P-3m1 MgCl2(0001) on Fm-3m YN(100), fit 2; ML-r2SCAN+rVV10 (remark: this method failed a lab check); interface separation energy 0.28 J/m^2
I-43m Ca4Al6O13(100) on R-3m Ba2PCl(10-14); ML-r2SCAN+rVV10 (remark: this method failed a lab check); interface separation energy 1.03 J/m^2
Pna21 MgSiN2(010) on Pbca PdS2(001); ML-r2SCAN+rVV10 (remark: this method failed a lab check); interface separation energy 0.61 J/m^2
MoSi2(110) [I4/mmm]/La(0001) [P63/mmc] interface; ML-r2SCAN+rVV10 (remark: this method failed a lab check); interface separation energy 2.93 J/m^2
Mo5Si3(101) [I4/mcm]/Bi(01-15) [R-3m] interface; ML-r2SCAN+rVV10 (remark: this method failed a lab check); interface separation energy 1.98 J/m^2
MoC(10-10) [P-6m2]/BP(100) [F-43m] interface, fit 2; ML-r2SCAN+rVV10 (remark: this method failed a lab check); interface separation energy 3.66 J/m^2
Au(111) [Fm-3m]/LaSn3(111) [Pm-3m] interface; ML-r2SCAN+rVV10 (remark: this method failed a lab check); interface separation energy 1.89 J/m^2
Pt(100) [Fm-3m]/Ti2AlC(0001) [P63/mmc] interface; ML-r2SCAN+rVV10 (remark: this method failed a lab check); interface separation energy 6.65 J/m^2
K2PdCl4(201) [P4/mmm]/HfO2(010) [Pbca] interface; ML-r2SCAN+rVV10 (remark: this method failed a lab check); interface separation energy 0.58 J/m^2
Re(0001) [P63/mmc]/RbLaO2(0001) [R-3m] interface; ML-r2SCAN+rVV10 (remark: this method failed a lab check); interface separation energy 0.44 J/m^2
Fm-3m Pd(110) on P-3m1 MgCl2(0001); ML-r2SCAN+rVV10 (remark: this method failed a lab check); interface separation energy 0.45 J/m^2
RuAl2(001) [Fddd]/WSe2(0001) [P63/mmc] interface; ML-r2SCAN+rVV10 (remark: this method failed a lab check); interface separation energy 0.66 J/m^2